Estimates for ideal, clean interfaces

crystal, functional, remark, result
Ba(110) on HfSi2(101) (C49 structure), surrogate r2SCAN+rVV10, "this method has passed no lab check, and failed one on pairs that react", interfacial cleavage energy 1.79 J/m2
face-centered cubic Pb(100)/rhombohedral MgCO3(10-14) stack, surrogate r2SCAN+rVV10, this method failed a lab check: work of separation, work of separation (WoS) 0.31 J/m2
tetragonal TaRu(101)/tetragonal YSi2(001) stack, surrogate r2SCAN+rVV10, -, work of separation (WoS) 3.51 J/m2
NiAs-type RhTe(10-10)/orthorhombic CoB(210) stack, surrogate r2SCAN+rVV10, -, work of separation (WoS) 1.74 J/m2
cubic NaF(100)/rhombohedral RbLuSe2(11-20) stack, surrogate r2SCAN+rVV10, -, work of separation (WoS) 0.44 J/m2
delafossite PtCoO2(01-12)/α-Ti3SiC2(0001) stack, surrogate r2SCAN+rVV10, -, work of separation (WoS) 4.91 J/m2
hexagonal Co(10-11)/body-centered cubic Li(100) stack, surrogate r2SCAN+rVV10, -, work of separation (WoS) 2.32 J/m2
face-centered cubic Pd(110)/cubic Xe(111) stack, surrogate r2SCAN+rVV10, this method failed a lab check: work of separation, work of separation (WoS) 0.34 J/m2
rutile-type RuO2(110)/cubic SrS(100) stack, surrogate r2SCAN+rVV10, this method failed a lab check: work of separation, work of separation (WoS) 0.93 J/m2
hexagonal Ti2AlC(0001)/inverse perovskite Ti3InN(110) stack, surrogate r2SCAN+rVV10, -, work of separation (WoS) 3.71 J/m2
hexagonal ScTe(10-13)/body-centered cubic W(110) stack, surrogate r2SCAN+rVV10, -, work of separation (WoS) 2.67 J/m2
Pnnm Pd2B(101) on P42/nmc ZrO2(100), surrogate r2SCAN+rVV10, this method failed a lab check: work of separation, work of separation (WoS) 1.14 J/m2
rock salt-type NbC(110)–CoAl(110) interface, surrogate r2SCAN+rVV10, "this method has passed no lab check, and failed one on pairs that react", interfacial cleavage energy 3.84 J/m2
C15 PrPt2(111)/cubic TiIr3(111) stack, surrogate r2SCAN+rVV10, -, work of separation (WoS) 4.04 J/m2
Fm-3m Pd(111) on Cmcm ZrTe5(010), surrogate r2SCAN+rVV10, -, work of separation (WoS) 1.45 J/m2
hexagonal TaSi2(10-11)/body-centered cubic Mo(100) stack, surrogate r2SCAN+rVV10, -, work of separation (WoS) 4.94 J/m2
orthorhombic Ni2Si(101)/orthorhombic Mo2C(010) stack, surrogate r2SCAN+rVV10, -, work of separation (WoS) 4.39 J/m2
I4/mmm Hf3Te2(001) on Pnma Ir3Si4(100), surrogate r2SCAN+rVV10, -, work of separation (WoS) 0.88 J/m2
NiAs-type RhTe(10-11)/rhombohedral AgScO2(01-12) stack, surrogate r2SCAN+rVV10, this method failed a lab check: work of separation, work of separation (WoS) 0.97 J/m2
P-3m1 SrMg2Sb2(10-11) on Pnnm CaBr2(100), surrogate r2SCAN+rVV10, -, work of separation (WoS) 0.33 J/m2
orthorhombic CaAg(010)/zircon GdVO4(110) stack, surrogate r2SCAN+rVV10, this method failed a lab check: work of separation, work of separation (WoS) 1.4 J/m2
pyrite-type PdAs2(100)/orthorhombic Sc2Te3(001) stack, surrogate r2SCAN+rVV10, this method failed a lab check: work of separation, work of separation (WoS) 0.78 J/m2
monoclinic MgWO4(010)/tetragonal BaCu2O2(100) stack, surrogate r2SCAN+rVV10, -, work of separation (WoS) 0.64 J/m2
full-Heusler Co2FeAl(100)/cubic CoAl2O4(100) stack, surrogate r2SCAN+rVV10, this method failed a lab check: work of separation, work of separation (WoS) 2.51 J/m2